Task: estimate the ML-DFT-r2SCAN result for La3Zn6Ni4B3Pt2 (No. 44).
Answer: dip reflectance 49.4 %